Formula & Space group & Method & Shear modulus [GPa] \\
\hline
C$_{26}$H$_{24}$N$_2$O$_6$ & F-43m & ML-r2SCAN+rVV10 & 5.4 \\
Ca2ZrNbN4 & P2/m & ML-r2SCAN & 144 \\
Mg$_2$PRhC$_5$ & Pna2$_1$ & ML-r2SCAN & 54 \\
Sc2Zn3Ge & Pmm2 & ML-r2SCAN & 65 \\
BeCo$_4$Si$_3$ & R3 & ML-r2SCAN & 130 \\
Zn$_2$Nd$_3$Ge$_2$ & Immm & ML-r2SCAN & 48.8 \\
Ni$_3$NbMg$_2$Sb$_3$ & P-42m & ML-r2SCAN & 65 \\
Pr$_2$LiHO$_3$ & Immm & ML-r2SCAN & 85 \\
Al$_3$AuMg$_2$ & P6$_3$/mmc & ML-r2SCAN & 41.6 \\
Y$_{11}$Bi$_{12}$AcO$_{36}$ & P1 & ML-r2SCAN & 34.4 \\
CrRh$_3$V$_4$ & Pmmm & ML-r2SCAN & 85 \\
Mo$_2$V$_9$GdO$_{18}$ & R32 & ML-r2SCAN & 74 \\